These calculated values have been blurred a little, so none is exact

Q: What does approximate HSE06 give for Al on Zn's site next to Al on Zn's site in zinc-blende ZnSe (remark: at or just beyond a band edge in HSE06)?
A: The E(+2/0) − E_VBM is 2.92 eV.

Q: What does approximate HSE06 give for the C_O-S_O pair in m-HfO2 (remark: a level of C_O–S_O may be missing)?
A: The transition level for 0/-2 relative to the VBM is 3.83 eV.

Task: estimate the approximate HSE06 result for the 1NN complex of interstitial O with interstitial H in bixbyite In2O3.
Answer: +2/+1 charge-state transition energy above the VBM 0.28 eV

Task: estimate the approximate HSE06 result for Cd at a site normally held by Ga directly beside the Li_Ga substitutional defect in wurtzite GaN (remark: the host may rearrange around Cd_Ga–Li_Ga(0)).
Answer: thermodynamic charge transition level (0/-2) from the valence band 0.91 eV

Task: estimate the approximate HSE06 result for scandium on the cerium site in ceria (CeO2) (remark: the host may rearrange around Sc_Ce(+1)).
Answer: location of ε(+1/-1) above the valence band edge 1.14 eV

Q: What does approximate HSE06 give for a nearest-neighbor pair of Ti substituting for Ga and N replacing an O atom in monoclinic Ga2O3?
A: The ε(+1/0) referenced to the valence band edge is 1.59 eV.

Q: What does approximate HSE06 give for Au on Si's site in silicon?
A: The ε(+1/0) − E_V is 0.09 eV.

Q: What does approximate HSE06 give for Y occupying one Ge site in the first coordination shell of Si occupying one Ge site in alpha-quartz GeO2 (P3121) (remark: Si_Ge–Y_Ge can rearrange into a lower defect)?
A: The transition level for 0/-1 relative to the VBM is 1.34 eV.

Task: estimate the approximate HSE06 result for substitutional Mg on the Si site and Si occupying one N site on neighbouring sites in β-Si3N4.
Answer: 0/-1 level, VBM-referenced 4.16 eV

Task: estimate the approximate HSE06 result for the C_Al-N_O pair in α-Al2O3.
Answer: energy of the -2/-3 transition above the valence band top 7.37 eV

Task: estimate the approximate HSE06 result for the As_Si substitutional defect next to a single C interstitial in 4H-SiC.
Answer: thermodynamic +2/+1 level above the valence band 1 eV

Q: What does approximate HSE06 give for the first-neighbour pair formed by a vacancy on the O sublattice and the N-on-O substitution in rhombohedral LaAlO3 (R-3c)?
A: The transition level above valence band (+3/+2) is 0.97 eV.

Task: estimate the approximate HSE06 result for the nearest-neighbour pair of B on the Al sublattice and Ga substituting for Al in wurtzite AlN.
Answer: transition level above valence band (+1/0) 0.54 eV

Q: What does approximate HSE06 give for the first-neighbour pair formed by the Si vacancy and F at a site normally held by O in α-quartz SiO2?
A: The ε(0/-1) referenced to the valence band edge is 3.54 eV.

Task: estimate the approximate HSE06 result for Zn occupying one Ga site immediately neighbouring a vacancy left by a missing In atom in CuAu-I ordered InGaAs2 (P-4m2) (an ordered alloy) (remark: Zn_Ga–v_In(0) can rearrange into a lower defect; the host may rearrange around Zn_Ga–v_In(0); the host may rearrange around Zn_Ga–v_In(-2); at or just beyond a band edge in HSE06).
Answer: (0/-2) level measured from the valence band maximum 0.31 eV

Q: What does approximate HSE06 give for Ge replacing an Y atom paired with an O interstitial in cubic Y2O3 (Ia-3) (remark: Ge_Y–O_i(-1) is lower with its parts further apart)?
A: The ε(-1/-3) referenced to the valence band edge is 3.83 eV.

Q: What does approximate HSE06 give for a complex of Cd on the In site and a vacancy on the In site in ZB InP (remark: Cd_In–v_In(0) can rearrange into a lower defect; the host may rearrange around Cd_In–v_In(0); Cd_In–v_In can rearrange into a lower defect)?
A: The ε(0/-3) − E_V is 0.97 eV.

Q: What does approximate HSE06 give for a Mg_Zr substitution paired with Y at a Zr site in monoclinic ZrO2 (P21/c)?
A: The E(-1/-3) − E_VBM is 2.04 eV.

Task: estimate the approximate HSE06 result for an interstitial O atom and a single Al atom replacing La on neighbouring sites in hexagonal La2O3 (remark: the host may rearrange around Al_La–O_i(+2)).
Answer: ε(+2/+1) referenced to the valence band edge 0.71 eV

Q: What does approximate HSE06 give for O occupying one F site directly beside one F atom in an interstitial position in fluorite CaF2 (remark: O_F–F_i(+1) has rearranged away from the named sites)?
A: The +1/0 level, VBM-referenced is 2.02 eV.

Task: estimate the approximate HSE06 result for an Al atom occupying a Si site next to La substituting for Hf in hafnon, HfSiO4 (remark: Al_Si–La_Hf can rearrange into a lower defect).
Answer: thermodynamic charge transition level (-1/-2) from the valence band 1.78 eV

Q: What does approximate HSE06 give for the P monovacancy paired with a single Zn atom replacing Ga at nearest-neighbour distance in zinc-blende GaP?
A: The thermodynamic 0/-1 level above the valence band is 1.31 eV.

Q: What does approximate HSE06 give for a complex of a tin atom occupying a carbon site and a C_i interstitial in cubic diamond (C) (remark: Sn_C–C_i(-1) may not be converged; Sn_C–C_i(-2) may not be converged)?
A: The transition level above valence band (-1/-2) is 5.47 eV.

Task: estimate the approximate HSE06 result for the Al_Hf substitutional defect and Mg substituting for Hf side by side in HfZrO4 (Pc) (an ordered alloy) (remark: the host may rearrange around Al_Hf–Mg_Hf(0); the host may rearrange around Al_Hf–Mg_Hf(-1)).
Answer: transition level above valence band (0/-1) 1.61 eV